ML-DFT (r2SCAN) predicts that Ir2RuGe7 (Fmm2) has an unscreened plasma frequency of 2.58 eV.
ML-r2SCAN+rVV10 gives K(110) in contact with C54-structured TiSi2(010) (remark: this method failed a lab check) a separation work of 0.91 J m⁻².